ML-r²SCAN+rVV10 with HSE06 band edges predicts that P63/mmc Hf(0001) on C2/c Ta2O5(100) (remark: this method failed a lab check) has an n-type Schottky barrier height of 0.4 eV.